ML-HSE06 + spin-orbit coupling gives the junction between In0.4375Al0.5625As0.8125P0.1875 and AlxGa1−xAs (x = 0.375), (001) orientation, at the in-plane lattice constant of GaAs (remark: this method failed a lab check) a barrier height for holes going from In0.4375Al0.5625As0.8125P0.1875 to Al0.375Ga0.625As of -0.05 eV.
ML-DD-RSH-CAM predicts that Sn-site Sc in AsMgPSn (space group I2_12_12_1, #24) (remark: further charges may be stable) has a (+1/0) defect level above the top of the valence band of 0.17 eV.
ML-r2SCAN+rVV10 predicts that Fm-3m GdSb(100) on Fm-3m TaN(100), fit 2 (remark: this method failed a lab check) has a work of separation of 1.26 J m⁻².
ML-DFT (r2SCAN) gives the (10-10) surface of BaMg(CO3)F2 (space group P63/m) (from the bulk band edges) an ionization energy of 6.53 eV.
ML-r2SCAN with HSE06's shift predicts that glassy NbYBON (27.5 at.% Nb, 4.3 at.% Y, 3.9 at.% B, 30.9 at.% O and 33.4 at.% N) (remark: a learned potential made the glass; this method failed a lab check) has a predicted E_Tauc of 2.95 eV.
ML-DFT (r2SCAN) gives F5RbTh (space group P2_1/c, #14) a shear modulus μ of 24.4 GPa.
ML-PBEsol + spin-orbit coupling gives In7Zn (space group Fm-3m, #225) a bulk resistivity at room temperature of 11.5 μΩ-cm.
ML-r2SCAN with HSE06 band edges gives interstitial Zn in MgZn3Te4 (space group P-43m) (in the growth that favours it most) (remark: further charges may be stable) a formation energy for EF in the middle of the band gap of 2.03 eV.
ML-r2SCAN+rVV10 gives Be4Cd5Mg9Te18 (space group P-43m, #215) a me* of 0.236 mₑ.
ML-r2SCAN+rVV10 gives Cs2SrBr4F2 (space group I4/mmm) a me* of 0.98 mₑ.
ML-r2SCAN+rVV10 with HSE06 band edges gives the GaP(100) [F-43m]/RbYS2(0001) [R-3m] heterojunction, coincidence cell 2 a barrier height for holes going from GaP to RbYS2 of -0.80 eV.
ML-DFT (r2SCAN) gives the neutral O vacancy in AlO4Ta2 (space group Imma, #74) (in the oxygen-rich limit) a ΔEf of 5.76 eV.